Estimated by a model fitted to DFT

Task: estimate the ML-estimated r2SCAN+rVV10 result for Pmmn RuB2(110) on P4/nmm BiOI(001) (remark: this method failed a lab check: work of separation).
Answer: work of separation 0.36 J/m²